Learned estimates of DFT results for real and hypothetical materials (not simulated directly).

| formula | symmetry | case | theory | remark | result |
|---|---|---|---|---|---|
| Cu3ZnGa3 | R3m | - | ML-r2SCAN meta-GGA | - | formation energy 0.0 eV per atom |
| glassy B2O3–SiO2–K2O (64.1 mol% B2O3, 29.1 mol% SiO2, 6.8 mol% K2O) | - | - | ML-r2SCAN with HSE06's shift | a learned potential made the glass; this method failed a lab check | estimated Tauc gap 7.7 eV |
| trigonal ZrTe2(0001) grown on cubic NdPt2(110), lattice match 2 | - | - | ML-r2SCAN+rVV10 | this method failed a lab check | work of separation 1.4 J/m² |
| Rb5Li3Zr3Ga6Te17 | R3m | - | ML-r2SCAN+rVV10 | - | formation energy -0.9 eV per atom |
| La3BO6 | Pmna | (100) face, from the bulk band edges | ML-r2SCAN meta-GGA | - | ionization energy 5.1 eV |
| Ba3Tl3TaSi2O14 | P321 | - | ML-HSE06 hybrid DFT | - | electronic permittivity 3.7 |
| Ni6Ge2B3Pd3Au | P31m | - | ML-r2SCAN meta-GGA | - | formation energy -0.2 eV per atom |
| KGeTaO5 | Pna2_1 | - | ML-r2SCAN meta-GGA | - | shear modulus 48 GPa |
| GdNSe | P4/nmm | - | ML-r2SCAN+rVV10 | - | formation energy -1.6 eV per atom |
| aluminum monophosphide | F-43m | (100) face, from the bulk band edges | ML-r2SCAN meta-GGA | - | ionization energy 5.8 eV |
| CuAlSnSe4 | I-4 | I on Se's site | ML-HSE06 hybrid DFT | further charges may be stable | transition level above valence band (0/-1) 1.4 eV |
| Sr3In2Ge2 | Immm | In and Ge on each other's sites, charge: 0 | ML-r2SCAN meta-GGA | - | energy to exchange two nearby atoms 0.5 eV |
| CaZrO3/Ba0.5Pb0.5SnO3 interface, strained to BaTiO3 (001) | - | - | an ML model of a dielectric-dependent hybrid+SOC | this method failed a lab check | electron barrier from the first layer into the second -2.6 eV |
| SrCd2O3 | R-3m | - | ML-r2SCAN meta-GGA | - | electron effective mass 0.23 electron masses |
| cubic Nb3Te(110) grown on tetragonal NbP(001) | - | - | ML-r2SCAN+rVV10 | this method failed a lab check | work of separation 4.6 J/m² |
| Ti2RhIrAs2 | Pm | Te on As's site, in the growth that favours it most | ML-r2SCAN with HSE06 band edges | further charges may be stable | formation energy with Fermi level in mid gap 0.5 eV |
| tetragonal In(101) grown on cubic CaTiO3(100) | - | - | ML-r2SCAN+rVV10 | this method failed a lab check | work of separation 0.7 J/m² |
| amorphous Ca69Fe23Zr8 oxide | - | - | ML-r2SCAN meta-GGA | a learned potential made the glass | static dielectric constant 14 |
| amorphous Fe58Si24B18 | - | - | ML-r2SCAN meta-GGA | a learned potential made the glass; the modulus is about 15% above a fully relaxed glass's | Young's modulus 185 GPa |
| Ta2Ni contact to GaN(10-10) | - | - | ML-r2SCAN meta-GGA | - | interface energy 1.2 J/m² |
| Zr3BP | Cmcm | - | ML-r2SCAN meta-GGA | - | formation energy -1.0 eV per atom |
| Ba4Ca2B3Br3N6 | C2/c | - | ML-r2SCAN meta-GGA | - | electron effective mass 0.7 electron masses |
| Sn5Te6 | R-3m | - | ML-rev-vdW-DF2 | - | formation energy -0.2 eV per atom |
| CaIn5P2 | Immm | - | ML-r2SCAN meta-GGA | - | plasma frequency 4.4 eV |